Surrogate-model predictions

a Th(111) (Fm-3m)/TbHg(100) (Pm-3m) stack was studied in ML-predicted r²SCAN+rVV10, where its ideal work of separation (W_sep) equals 2.5 J/m2.
a NaHoS2(10-14) (R-3m)/PbZrO3(100) (Pbam) stack was studied in ML-predicted r²SCAN+rVV10, where its ideal work of separation (W_sep) equals 0.8 J/m2.
P213 CoSi(100) on Fm-3m AcH2(111) was studied in ML-predicted r²SCAN+rVV10, where its ideal work of separation (W_sep) equals 2 J/m2.
Within ML-predicted r²SCAN+rVV10, a KMgH3(110) (Pm-3m)/CeO2(110) (Fm-3m) stack is found to have an ideal work of separation (W_sep) of 1 J/m2.
I-42d MgGeAs2(001) on F-43m ZnTe(100) was studied in ML-predicted r²SCAN+rVV10, where its ideal work of separation (W_sep) equals 1.4 J/m2.
Within ML-predicted r²SCAN+rVV10, CoAl(110) on an orthorhombic perovskite-type YAlO3(001) substrate (remark: this method failed a lab check: a work of adhesion's change between two substrates) is found to have a separation work of 1.5 J/m2.
Within ML-predicted r²SCAN+rVV10, Im-3m Mo(100) on Fm-3m Li3Sb(100) (remark: this method failed a lab check: work of separation) is found to have an ideal work of separation (W_sep) of 2.1 J/m2.
a TiGa3(112) (I4/mmm)/K(110) (Im-3m) stack was studied in ML-predicted r²SCAN+rVV10, where its ideal work of separation (W_sep) equals 0.9 J/m2.